{"formula": "tetragonal Ba3TiO5", "sg": "P4/ncc", "case": "calculated at 300 K", "xc": "ML-DFT-r2SCAN", "anharmonic phonon linewidth as a percentage of phonon frequency (weighted by heat capacity)": 5.36}